According to ML-r²SCAN with HSE06 band edges, the Ti$_{2}$N/3C-SiC (001) interface (remark: this method failed a lab check) has a φ$_{Bn}$ of 0.37 eV.
At the ML-r²SCAN with HSE06 band edges level, ZrW2 on GaN(10-10) (remark: this method failed a lab check) shows a φ$_{Bn}$ of 0.73 eV.
At the ML-r²SCAN with HSE06 band edges level, the Ta$_{5}$Sb$_{4}$/AlGaN$_{2}$ (0001) interface (remark: this method failed a lab check) shows a φ$_{Bn}$ of 1.24 eV.
At the ML-r²SCAN with HSE06 band edges level, HfMo2 on β-Ga2O3(010) (remark: this method failed a lab check) shows a φ$_{Bn}$ of 0.26 eV.
According to ML-r²SCAN with HSE06 band edges, PtTe2 on diamond(111) (remark: this method failed a lab check) has a φ$_{Bn}$ of 3.91 eV.
According to ML-r²SCAN with HSE06 band edges, the ScRh/GaP (110) interface (remark: this method failed a lab check) has a φ$_{Bn}$ of 1.01 eV.
According to ML-r²SCAN with HSE06 band edges, the RuSb/6H-SiC (000-1) interface (remark: this method failed a lab check) has a φ$_{Bn}$ of 1.29 eV.
According to ML-r²SCAN with HSE06 band edges, the Ta$_{5}$Si$_{3}$/SiGe (110) interface (remark: this method failed a lab check) has a φ$_{Bn}$ of 0.64 eV.
At the ML-r²SCAN with HSE06 band edges level, the K/GaN (0001) interface (remark: this method failed a lab check) shows a φ$_{Bn}$ of -0.03 eV.
According to ML-r²SCAN with HSE06 band edges, ZrRu on ZnS(110) (remark: this method failed a lab check) has a φ$_{Bn}$ of 0.97 eV.
At the ML-r²SCAN with HSE06 band edges level, the Ca$_{3}$Au/CdTe (110) interface (remark: this method failed a lab check) shows a φ$_{Bn}$ of -0.26 eV.
At the ML-r²SCAN with HSE06 band edges level, the PtPb$_{4}$/diamond (111) interface (remark: this method failed a lab check) shows a φ$_{Bn}$ of 4.08 eV.
According to ML-r²SCAN with HSE06 band edges, NbB on 3C-SiC(110) (remark: this method failed a lab check) has a φ$_{Bn}$ of 0.57 eV.
According to ML-r²SCAN with HSE06 band edges, the Ni$_{2}$In/H-terminated diamond (110) interface (remark: this method failed a lab check) has a φ$_{Bn}$ of 4.87 eV.
At the ML-r²SCAN with HSE06 band edges level, the ScNiSi/Ga$_{2}$AsSb (001) interface (remark: this method failed a lab check) shows a φ$_{Bn}$ of -0.03 eV.
At the ML-r²SCAN with HSE06 band edges level, the TiTe/ZnS (001) interface (remark: this method failed a lab check) shows a φ$_{Bn}$ of 0.96 eV.
At the ML-r²SCAN with HSE06 band edges level, the TaCr$_{2}$/Ge (110) interface (remark: this method failed a lab check) shows a φ$_{Bn}$ of 0.55 eV.
At the ML-r²SCAN with HSE06 band edges level, the ScNi/SiGe (001) interface (remark: this method failed a lab check) shows a φ$_{Bn}$ of 0.33 eV.
At the ML-r²SCAN with HSE06 band edges level, the CaAl$_{2}$/ZnO (000-1) interface (remark: this method failed a lab check) shows a φ$_{Bn}$ of -0.14 eV.
At the ML-r²SCAN with HSE06 band edges level, the Nb$_{3}$Pt/Ge (001) interface (remark: this method failed a lab check) shows a φ$_{Bn}$ of 0.51 eV.
At the ML-r²SCAN with HSE06 band edges level, the LuB$_{2}$/AlSb (001) interface (remark: this method failed a lab check) shows a φ$_{Bn}$ of 0.86 eV.
According to ML-r²SCAN with HSE06 band edges, the V$_{3}$Pt/AlN (10-10) interface (remark: this method failed a lab check) has a φ$_{Bn}$ of 2.63 eV.
At the ML-r²SCAN with HSE06 band edges level, the ZrSi$_{2}$/Ge (110) interface (remark: this method failed a lab check) shows a φ$_{Bn}$ of 0.53 eV.
According to ML-r²SCAN with HSE06 band edges, AgZn on CdSe(0001) (remark: this method failed a lab check) has a φ$_{Bn}$ of -0.05 eV.
At the ML-r²SCAN with HSE06 band edges level, the LuSi/AlN (0001) interface (remark: this method failed a lab check) shows a φ$_{Bn}$ of 2.17 eV.
At the ML-r²SCAN with HSE06 band edges level, RhBi on Ge(001) (remark: this method failed a lab check) shows a φ$_{Bn}$ of 0.65 eV.
According to ML-r²SCAN with HSE06 band edges, the Fe$_{3}$Si/Si (110) interface (remark: this method failed a lab check) has a φ$_{Bn}$ of 0.43 eV.
At the ML-r²SCAN with HSE06 band edges level, Nb6C5 on GaSb(001) (remark: this method failed a lab check) shows a φ$_{Bn}$ of 0.33 eV.
According to ML-r²SCAN with HSE06 band edges, the NbO/Si (111) interface, with Te segregated at the interface (remark: this method failed a lab check) has a φ$_{Bn}$ of 0.29 eV.
According to ML-r²SCAN with HSE06 band edges, Hf5Si3 on Si(110), with segregated Ca (remark: this method failed a lab check) has a φ$_{Bn}$ of 0.34 eV.
According to ML-r²SCAN with HSE06 band edges, the Er$_{3}$Si$_{5}$/AlN (10-10) interface (remark: this method failed a lab check; 4f levels left out) has a φ$_{Bn}$ of 2.33 eV.
At the ML-r²SCAN with HSE06 band edges level, the Ta$_{3}$B$_{4}$/O-terminated diamond (001) interface (remark: this method failed a lab check) shows a φ$_{Bn}$ of 3.72 eV.